Throughout this document, values are a machine-learned model's estimates of what the named functional would produce, not calculations or measurements. Some random noise has been added.

The estimated HSE06 binding energy (cost of moving the two defects far apart, all species neutral) for a pair of adjacent defects in SiGe, ordered as zinc blende (the real alloy is random) comprising one Zn atom in an interstitial position and In at a site normally held by Si is 1.8 eV.
Evaluating the defect binding energy (pair and separate parts all uncharged, positive means bound) for the Cu-on-Ge substitution adjacent to an interstitial Ta atom in Ge (Fd-3m) with estimated HSE06 gives 2.6 eV.
Modelling La occupying one Ge site next to the Al_i defect in Ge (Fd-3m) with estimated HSE06, one finds that the binding energy (drop in energy from two distant neutral defects to one neutral pair) is 2.16 eV.
Question: For the nearest-neighbour configuration of interstitial Nb and an extra S atom between lattice sites in SiGe (F-43m) (remark: all defects neutral), what is the binding energy in estimated HSE06? Answer: about 1.0 eV.
Property: complex binding energy (sum of the two neutral formation energies minus that of the neutral pair); system: a single Sc interstitial directly beside an extra Ta atom between lattice sites in SiGe, ordered as zinc blende (the real alloy is random); estimated HSE06 value: 1.5 eV.
The value we adopt for the estimated HSE06 sequential binding energy (energy with which the preformed neutral cluster holds one further neutral interstitial) of germanium containing the Au interstitial attached to a cluster of three Be substituted next to a vacancy is 4.20 eV.
